Throughout this document, values are a machine-learned model's estimates of what the named functional would produce, not calculations or measurements. Some random noise has been added.

System: an interface between Pt2Ge (Fe2P type) and Si(111) containing one Hf atom in an interstitial position (remark: an idealized interface); functional: estimated r2SCAN; bulk-to-interface transfer energy (dopant energy at the best interface site minus that in the semiconductor): -2.9 eV.
Entry for HfO2 (P21/c) containing Li at a site normally held by Hf and one Sn atom in place of a host Hf atom as nearest neighbours: estimated HSE06 pair binding energy (neutral charge states, negative if unbound) = 0.2 eV.
Estimated HSE06 | Hf at an interstitial site held at a single Te4V defect in silicon | trapping energy (energy released when the neutral cluster binds one more neutral interstitial) | 0.61 eV
The estimated HSE06 value of the pair stabilization energy (energy saved by combining two neutral defects into a neutral complex) for an interstitial Sc atom and the Mn_In substitutional defect in adjacent positions in the InP (F-43m) lattice is about 1.3 eV.
Estimated HSE06 puts the complex binding energy (sum of the two neutral formation energies minus that of the neutral pair) for the Sc-on-Si substitution and Y occupying one Si site in adjacent positions in the SiGe, ordered as zinc blende (the real alloy is random) lattice at about 1.5 eV.
For an extra Hf atom between lattice sites at the interface that Si(111) forms with Zr5Ge3 (Mn5Si3 type) (remark: an idealized interface), estimated r2SCAN gives the interface segregation energy (referenced to the dopant inside the semiconductor, negative if the best interface site attracts it) as -3.4 eV.
Within the estimated r2SCAN approximation, the segregation energy (final minus initial energy as the dopant leaves the semiconductor interior for the best interface site) for Se substituting for Si at the boundary between SiGe(001) and a film of IrSi (remark: an idealized interface) takes the value -2.31 eV.
The estimated r2SCAN relaxed work of separation (impurity left on the energetically preferred surface) for the W(110)/WC-ended ζ-Fe2N-type W2C(110) boundary decorated with a sheet density of 3.8e14 Mn atoms per cm² (remark: not checked against measurements) is 4.7 J/m².
As for a defect pair in silicon with interstitial Co next to Ge substituting for Si (remark: all defects neutral), the pairwise binding energy with estimated HSE06 comes out at 0.35 eV.
For the neutral binding energy (referenced to the two isolated neutral defects, positive if pairing is favoured) for a pair of adjacent defects in In0.5Ga0.5As, with In and Ga in alternate (001) planes (the real alloy is mostly random) comprising Na on the In sublattice and a single Ga vacancy, the estimated HSE06 value is 1.1 eV.
The value we adopt for the estimated r2SCAN best-site segregation energy of an extra C atom between lattice sites in the interfacial region of Zr3Au/Si(110) (remark: an idealized interface) is -2.69 eV.
